Compound  Method  ΔG<sub>seg</sub> (bulk → GB) [eV]
Rh in Cu at 550 K  ML-r2SCAN meta-GGA  -0.13
Cu dissolved in Ti at 600 K  ML-r2SCAN meta-GGA  -0.40
Te in Al at 400 K  ML-r2SCAN meta-GGA  -1.10
Be in W at 750 K  ML-r2SCAN meta-GGA  -1.84
Na in Ru at 750 K  ML-r2SCAN meta-GGA  -0.93
In dissolved in Ti at 800 K  ML-r2SCAN meta-GGA  -0.23
Zn dissolved in Ir at 600 K  ML-r2SCAN meta-GGA  -0.31
Mg in Cu at 650 K  ML-r2SCAN meta-GGA  -0.46
F in Pt at 700 K  ML-r2SCAN meta-GGA  -0.61
Sn dissolved in Cu at 400 K  ML-r2SCAN meta-GGA  -0.63
I dissolved in Al at 700 K  ML-r2SCAN meta-GGA  -1.77
F in Ag at 650 K  ML-r2SCAN meta-GGA  -0.61
Tl dissolved in Al at 900 K  ML-r2SCAN meta-GGA  -0.73
I solute in hcp Co at 900 K  ML-r2SCAN meta-GGA  -1.13
Ir dissolved in Al at 900 K  ML-r2SCAN meta-GGA  -0.62
Ge in Cu at 900 K  ML-r2SCAN meta-GGA  -0.37
Cl in hcp Co at 400 K  ML-r2SCAN meta-GGA  -1.13
Zn dissolved in Ag at 750 K  ML-r2SCAN meta-GGA  -0.14
Sc in Cu at 750 K  ML-r2SCAN meta-GGA  -0.79
I dissolved in Ag at 650 K  ML-r2SCAN meta-GGA  -0.62
Sb dissolved in Cu at 800 K  ML-r2SCAN meta-GGA  -0.71
Sb dissolved in Ni at 650 K  ML-r2SCAN meta-GGA  -0.74
Al dissolved in Mo at 750 K  ML-r2SCAN meta-GGA  -0.23
Be dissolved in Ni at 550 K  ML-r2SCAN meta-GGA  -0.39
V dissolved in Ti at 600 K  ML-r2SCAN meta-GGA  -0.24
N in Cu at 700 K  ML-r2SCAN meta-GGA  -0.59
F dissolved in Ti at 600 K  ML-r2SCAN meta-GGA  -0.17
La in Mo at 600 K  ML-r2SCAN meta-GGA  -2.16
I in Rh at 450 K  ML-r2SCAN meta-GGA  -1.35
Rh dissolved in Ta at 600 K  ML-r2SCAN meta-GGA  -0.60
Nb dissolved in Ni at 700 K  ML-r2SCAN meta-GGA  -0.61
Au dissolved in Cu at 850 K  ML-r2SCAN meta-GGA  -0.32